## ScSe(100)/Cu3VSe4(110) contact
ML-r2SCAN+rVV10 with HSE06 band edges results
remark: this method failed a lab check
Schottky barrier Φn: 0.49 eV

## Cr3Si(111)/Ag2SiS3(001) contact
ML-r2SCAN+rVV10 with HSE06 band edges results
remark: this method failed a lab check
Schottky barrier Φn: 1.05 eV

## CoSi(110)/CaGa2As2(10-14) contact
ML-r2SCAN+rVV10 with HSE06 band edges results
remark: this method failed a lab check
Schottky barrier Φn: 0.84 eV

## hexagonal YSi2(10-10)/MnO(100) contact
ML-r2SCAN+rVV10 with HSE06 band edges results
remark: this method failed a lab check
Schottky barrier Φn: 1.18 eV

## P63/mmc Cr2AlC(0001) on P63/mmc InGaO3(0001)
ML-r2SCAN+rVV10 with HSE06 band edges results
remark: this method failed a lab check
Schottky barrier Φn: -0.09 eV

## Fm-3m Ag(100) on R-3m Th3N4(0001)
ML-r2SCAN+rVV10 with HSE06 band edges results
remark: this method failed a lab check
Schottky barrier Φn: 0.84 eV

## PdHg(110)/tetragonal GeO2(110) contact, coincidence cell 3
ML-r2SCAN+rVV10 with HSE06 band edges results
remark: this method failed a lab check
Schottky barrier Φn: 0.22 eV

## Ta(110)/Th2N2Te(103) contact
ML-r2SCAN+rVV10 with HSE06 band edges results
remark: this method failed a lab check
Schottky barrier Φn: 0.50 eV